Machine-learning estimates, not calculations

Formula & Method & Remark & W_sep [J m⁻²] \\
\hline
Pb(111)/Ta-terminated TaB2(0001) (aluminium diboride structure) interface & ML-estimated r2SCAN+rVV10 & this method has passed no lab check, and failed one on pairs that react & 2.61 \\